Output of a DFT surrogate for real and hypothetical materials (not simulated directly)

We ran ML-r²SCAN on RhAs on AlSb(110) and found that its interfacial energy σ is 0.15 J/m2.
We ran ML-r²SCAN on hexagonal Nd3Al4Zn2Ni3Au3 [P-62m] (remark: 4f levels left out) and found that its predicted band gap is 0.00 eV.